Estimates for ideal, clean interfaces

Task: estimate the surrogate r2SCAN+rVV10 result for a Fd-3m YPt₂ (111)/P-6m2 MoC (10-10) stack.
Answer: ideal work of separation 3.9 J/m2

Q: What does surrogate r2SCAN+rVV10 give for a P6₃mc CdS (0001)A/R-3m Bi₂GeTe₄ (0001) stack?
A: The ideal work of separation is 0.26 J/m2.

Task: estimate the surrogate r2SCAN+rVV10 result for a Pm-3m LuMg (111)/Im-3m Li (110) stack.
Answer: ideal work of separation 1.44 J/m2

Task: estimate the surrogate r2SCAN+rVV10 result for a R-3m Bi₄Se₃ (0001)/Pnma Ni₂Ge (101) stack.
Answer: ideal work of separation 1.25 J/m2

Task: estimate the surrogate r2SCAN+rVV10 result for an Im-3m Fe (100)/Pm-3n V₃Si (100) stack.
Answer: ideal work of separation 4.46 J/m2

Q: What does surrogate r2SCAN+rVV10 give for an I4/mcm SrS₂ (112)/P-43n Ag₃PO₄ (110) stack?
A: The ideal work of separation is 1.43 J/m2.

Q: What does surrogate r2SCAN+rVV10 give for a Pm-3m ZrIr₃ (100)/C2/c BiO₂ (111) stack (remark: this method failed a lab check: work of separation)?
A: The ideal work of separation is 5.44 J/m2.

Q: What does surrogate r2SCAN+rVV10 give for Cmcm HfTe5(010) on I4/mmm Ba2ZnN2(101) (remark: this method failed a lab check: work of separation)?
A: The ideal work of separation is 0.55 J/m2.

Q: What does surrogate r2SCAN+rVV10 give for a P6/mmm LaCu₂ (0001)/Pbca HfO₂ (010) stack (remark: this method failed a lab check: work of separation)?
A: The ideal work of separation is 1.86 J/m2.

Task: estimate the surrogate r2SCAN+rVV10 result for a Fm-3m VH₂ (111)/Pm-3m TbHg (111) stack.
Answer: ideal work of separation 2.32 J/m2

Q: What does surrogate r2SCAN+rVV10 give for a P2₁/m Pt₆Si₅ (001)/R-3m Bi₂Se₃ (0001) stack (remark: this method failed a lab check: work of separation)?
A: The ideal work of separation is 0.84 J/m2.

Q: What does surrogate r2SCAN+rVV10 give for a Cmcm YGe (001)/P6₃/mmc PtSn (10-10) stack?
A: The ideal work of separation is 1.97 J/m2.

Q: What does surrogate r2SCAN+rVV10 give for a P2₁/m TaSe₃ (10-2)/Immm K₂PtS₂ (001) stack (remark: this method failed a lab check: work of separation)?
A: The ideal work of separation is 0.47 J/m2.

Task: estimate the surrogate r2SCAN+rVV10 result for an Im-3m Fe (111)/P-3m1 CaZn₂As₂ (0001) stack (remark: this method failed a lab check: work of separation).
Answer: ideal work of separation 2.55 J/m2

Task: estimate the surrogate r2SCAN+rVV10 result for an I4₁/amd Mo₂N (001)/Fd-3m ZrMo₂ (100) stack.
Answer: ideal work of separation 3.78 J/m2

Q: What does surrogate r2SCAN+rVV10 give for C2/m NbAs2(10-1) on P63/mmc AuSn(10-11)?
A: The ideal work of separation is 1.32 J/m2.